Read every value below as a machine-learned estimate of what the stated method would give, not as a calculation or measurement. Some random noise has been added.

As for Cd(0001) on CaO(110) (rock salt structure) with Si at 0.93 monolayer coverage where the two meet (remark: not checked against measurements), the interfacial work of separation with ML-estimated r2SCAN comes out at 1.0 J/m2.
Next is the amorphous Hf2La2O7/Si(001) interface with one Zn atom in place of a host Si atom (remark: an idealized interface; a learned potential made the glass), where ML-estimated r2SCAN puts the segregation energy per atom (most stable interface position minus a position inside the semiconductor) at about 0.0 eV.
ML-estimated HSE06 neutral-pair binding energy for a vacant La site with P at a site normally held by O as its nearest neighbour in LaAlO3: 3.6 eV.
The work of separation after relaxation obtained with ML-estimated r2SCAN for a film of RuAl(110) on MoC(10-10) (tungsten carbide structure) with 8.2 atoms of F per square nanometre at the interface (remark: not checked against measurements) is 0.4 J/m².
Here the relaxed separation energy per unit area for a film of Nb(110) on lithium niobate-type LiTaO3(10-10) with 9.9e14 S atoms per square centimetre at the interface (remark: not checked against measurements) is given by ML-estimated r2SCAN as 0.18 J/m2.
The ML-estimated HSE06 data give the association energy (energy released on pairing, with all species neutral) for the nearest-neighbour pair of the H-on-Si substitution and Pt substituting for Ge in SiGe as 1.75 eV.
The ML-estimated r2SCAN number for the segregation energy (final minus initial energy as the dopant leaves the semiconductor interior for the best interface site) of interstitial Zr at the interface of Ni5Ga3 on Si(001) (remark: an idealized interface) is -2.35 eV.
With exchange and correlation described by ML-estimated r2SCAN+rVV10, the work of adhesion (energy per area to part the interface into relaxed surfaces, leaving the impurity where the energy is lower) for the Ru(0001)/rock salt-type SrO(001) boundary decorated with F at a coverage of 2/3 ML (remark: this method failed a lab check: a work of adhesion's change between two substrates) is about 1.3 J/m2.
[ML-estimated r2SCAN] The interface segregation energy for one N atom in place of a host Si atom at the interface between CaGe2 (CaSi2 type) and Si(111) (remark: an idealized interface) is -1.12 eV.
The ML-estimated HSE06 defect binding energy (pair and separate parts all uncharged, positive means bound) for an extra vanadium atom between lattice sites and an extra Cu atom between lattice sites side by side in bulk 2H-MoS2 is 0.7 eV.
For Sn(100) on δ-MoN-type MoN(0001) with O at a coverage of 2/3 ML between them (remark: not checked against measurements), we find the ML-estimated r2SCAN relaxed separation energy per unit area to be 0.8 J/m².
For the Ga_Ge substitutional defect in the interfacial region of ZrSi2/Ge(110) (remark: an idealized interface), ML-estimated r2SCAN gives the segregation energy (negative when the best interface site is more stable than a site inside the semiconductor) as about -0.10 eV.
The table lists the ML-estimated HSE06 cumulative binding energy for the vacancy-dopant cluster Be2MgV in Ge (Fd-3m) (remark: all defects neutral) as about 2.9 eV.
ML-estimated r2SCAN+rVV10 puts the relaxed work of adhesion for Nb(110) bonded to N-ended Ta2N(-12-11) (ε-Fe2N structure) with 1.3e15 S atoms per square centimetre in between (remark: this method has passed no lab check, and failed one on pairs that react) at about 2.1 J/m².
At the ML-estimated HSE06 level, the defect binding energy (pair and separate parts all uncharged, positive means bound) for a single Pd interstitial adjacent to Au on the Ca sublattice in CaF2 (Fm-3m) is 7.0 eV.
Entry for an extra Au atom between lattice sites located at the Ge(110)/ZrSi2 boundary (remark: an idealized interface): ML-estimated r2SCAN segregation energy (best interface site versus semiconductor bulk, negative values favour pile-up) = -2.6 eV.
